Surrogate-model predictions

- YOF(0001) (R-3m)/CaHBr(001) (P4/nmm) stack: surrogate r2SCAN+rVV10 interfacial work of separation 0.21 J m⁻²
- Ni3Si(111) (Pm-3m)/Zr2InN(0001) (P6_3/mmc) stack: surrogate r2SCAN+rVV10 interfacial work of separation 4.76 J m⁻²
- Nb(110) (Im-3m)/LuRh2(100) (Fd-3m) stack: surrogate r2SCAN+rVV10 interfacial work of separation 4.2 J m⁻²
- Co(111) (Fm-3m)/TaIr3(110) (Pm-3m) stack: surrogate r2SCAN+rVV10 interfacial work of separation 4.36 J m⁻²
- Ru(10-11) (P6_3/mmc)/Ti(0001) (P6_3/mmc) stack: surrogate r2SCAN+rVV10 interfacial work of separation 6.35 J m⁻²
- HfSi2(021) (Cmcm)/SiGe(110) (F-43m) stack: surrogate r2SCAN+rVV10 (remark: this method failed a lab check: work of separation) interfacial work of separation 1.95 J m⁻²
- V3Sn(100) (Pm-3n)/Pt2Te3(0001) (R-3m) stack: surrogate r2SCAN+rVV10 interfacial work of separation 1.88 J m⁻²
- Co2FeSi(100) (Fm-3m)/IrO2(101) (P4_2/mnm) stack: surrogate r2SCAN+rVV10 interfacial work of separation 4.55 J m⁻²
- Pnnm NiSb2(010) on Pnma IrSi(011): surrogate r2SCAN+rVV10 interfacial work of separation 1.65 J m⁻²
- Fd-3m ZrMo2(110) on Fm-3m Ir(100): surrogate r2SCAN+rVV10 interfacial work of separation 5.87 J m⁻²
- I41/amd Sn(110) on Pm-3m PaIr3(100): surrogate r2SCAN+rVV10 interfacial work of separation 3.72 J m⁻²
- Ru7B3(11-20) (P6_3mc)/AlTaO4(010) (Pbcn) stack: surrogate r2SCAN+rVV10 (remark: this method failed a lab check: work of separation) interfacial work of separation 1.81 J m⁻²